Surrogate-model predictions

Q: What does ML-estimated r²SCAN+rVV10 give for BiAlO₃(112̄0) on top of SrBi₂Ta₂O₉(100)?
A: The work of separation is 1.4 J/m².

Q: What does ML-estimated r²SCAN+rVV10 give for P-3m1 HfTe2(0001) on I41md NbP(001)?
A: The work of separation is 1.8 J/m².